Estimates from a network trained on simulations.

Formula & Space group & Case & Theory & Ionization energy [eV] \\
\hline
MnSc2TeO8(010) & Cmmm & from the bulk band edges & ML-r2SCAN+U & 7.65 \\
Be2V6PdO18(10-1) & C2 & from the bulk band edges & ML-HSE & 8.63 \\
ordered GaP0.25As0.75(100) & P-43m & from the bulk band edges & ML-r2SCAN+rVV10 & 4.93 \\
Sr2Sb2Se5 & P-3m1 & (0001) surface, from the bulk band edges & ML-r2SCAN+rVV10 & 5.54 \\